ML estimates for known or invented materials (not simulated directly):

With ML-r²SCAN, we obtain for Bi₂Ga₂O₇Sr [R32] (remark: without LO-TO splitting) a maximum zone-center phonon frequency (no LO-TO splitting) of 816 1/cm.

Calculations on the (11-20) OsTa₂V₃ surface [R-3m] with ML-r²SCAN yield a work function φ of 3.97 eV.

With ML-r²SCAN, we obtain for Ag5Au3Si2 [P21/m] (remark: without LO-TO splitting) a maximum zone-center phonon frequency (no LO-TO splitting) of 312 1/cm.

With ML-r²SCAN+rVV10 with HSE06 band edges, we obtain for TlSbTe₂(10-14) (R-3m) on a CdTe(110) (F-43m) substrate a VBO (TlSbTe₂ relative to CdTe) of 0.62 eV.

With ML-r²SCAN, we obtain for Lu2Ni2Ag2Pd9Au4 [Imm2] a predicted band gap of 0.00 eV.

Calculations on a-Ge–Si–Se–S (30 at.% Ge, 19 at.% Si, 8 at.% Se and 43 at.% S) with ML-r²SCAN+D3 (remark: a learned potential made the glass) yield an energy of formation of -0.31 eV per atom.

With ML-r²SCAN, we obtain for Co–Nb–W amorphous alloy (67 at.% Co, 22 at.% Nb and 11 at.% W) (remark: a learned potential made the glass) a volumetric mass density of 10.40 g/cc.

With ML-r²SCAN, we obtain for amorphous S70Al20Y10 oxynitride with 22% N (remark: a learned potential made the glass) a predicted E_gap (incl. tail states) of 3.39 eV.

With ML-r²SCAN+rVV10, we obtain for H₅N₃NaO₂ [P2₁/c] an E_form of -0.62 eV per atom.

With ML-r²SCAN, we obtain for a-AlMgZrOx (Al:Mg:Zr = 70:21:9) (remark: a learned potential made the glass) a dielectric constant κ (static) of 10.0.

Calculations on the (112) CaCo₂Ga₂ surface [I4/mmm] with ML-r²SCAN yield a work function φ of 3.97 eV.

Calculations on a dilute Ge solute in In [I4/mmm] with ML-r²SCAN yield a dissolution energy from the elemental solute of 0.75 eV.

With ML-r²SCAN with hybrid band edges, we obtain for the a-In₀.₆Be₀.₄O₁.₃–GaN interface (remark: a learned potential made the glass; this method failed a lab check) an electron tunneling barrier of -0.88 eV.

Calculations on C(0001) (P6₃/mmc) deposited on Ba₂SnO₄(001) (I4/mmm), coincidence cell 2 with ML-r²SCAN+rVV10 with HSE06 band edges (remark: this method failed a lab check) yield an E_c − E_F at the interface of 3.53 eV.

Calculations on an Y₂In/ZnO(000-1) Schottky contact with ML-r²SCAN with HSE06 band edges (remark: this method failed a lab check) yield an E_c − E_F at the interface of -0.05 eV.

With ML-r²SCAN+U, we obtain for Zn3Fe2Mo2O12 [P1] a CBM effective mass of 11.0 m₀.

Calculations on Pd₃Sn(100) (Pm-3m) deposited on WO₃(001) (P4/nmm) with ML-r²SCAN+rVV10 with HSE06 band edges (remark: this method failed a lab check) yield an E_c − E_F at the interface of -0.55 eV.

With ML-r²SCAN with hybrid band edges, we obtain for the a-Sr₀.₉Si₀.₁S₁.₁–GaN interface (remark: a learned potential made the glass; this method failed a lab check) an electron tunneling barrier of 1.26 eV.

Calculations on B₄CsH₁₆In [I4₁/a] with ML-HSE06 yield an ε_∞ of 2.34.

Calculations on PaHf [Cmcm] with ML-r²SCAN+rVV10, quasi-harmonic to first order yield a mean linear thermal expansion coefficient at room temperature from r2SCAN of 7.3 ppm/°C.

Calculations on Ba₅Sn₂Te₂ [Cmce] with ML-r²SCAN+rVV10 yield an E_form of -1.38 eV per atom.

With ML-r²SCAN+rVV10, we obtain for IrO₅Ru [P-1] an E_form of -0.91 eV per atom.

With an ML model of the study of a defect (r²SCAN, against HSE06's band edges), we obtain for N at an interstitial site in BeO [P6₃mc] (remark: further charges may be stable) a formation energy of the defect with the Fermi level at mid-gap, under growth conditions that favour it of 7.59 eV.

Calculations on AgAl₄Zn₅ [C2/m] with ML-r²SCAN yield a Drude plasma frequency calculated with r2SCAN of 7.91 eV.

Calculations on Cl₆Cs₂NaU [Fm-3m] with ML-HSE06 yield a predicted band gap of 2.98 eV.

Calculations on Sn(100) on PdCoO2(01−11) (delafossite structure) with ML-r²SCAN+rVV10 (remark: this method failed a lab check) yield a work of separation W_sep of 1.70 J/m2.

Calculations on Y2Mg2In2AgPt4 [Pmn21] with ML-r²SCAN yield a predicted band gap of 0.00 eV.

With ML-r²SCAN with HSE06 band edges, we obtain for a Pb-for-Tl substitution in LiOTl [Pmmn] (under the most favorable growth conditions for the defect) (remark: further charges may be stable) an E_form (E_F at midgap) of 0.27 eV.

With ML-r²SCAN+rVV10, we obtain for the (110) CaGeSn surface [Cmcm] a work function φ of 3.56 eV.

With ML-r²SCAN with HSE06's shift, we obtain for a-SiBZnOx (Si:B:Zn = 49:36:15) (remark: a learned potential made the glass; this method failed a lab check) a predicted E_Tauc of 5.81 eV.

Calculations on P2/c MgWO4(010) on Fm-3m SrS(100) with ML-r²SCAN+rVV10 with HSE06 band edges yield a VBO (MgWO₄ relative to SrS) of -2.45 eV.

With ML-r²SCAN, we obtain for Ga₈Rh [P4/mmm] an E_form of -0.08 eV per atom.